A fitted model's guesses:

1. melt-quenched amorphous (La2O3)0.333(TiO2)0.36(SiO2)0.307: ML-r2SCAN meta-GGA (remark: a learned potential made the glass) static dielectric constant 19.2
2. melt-quenched amorphous (TiO2)0.61(La2O3)0.299(SrO)0.091: ML-r2SCAN meta-GGA (remark: a learned potential made the glass) static dielectric constant 23.3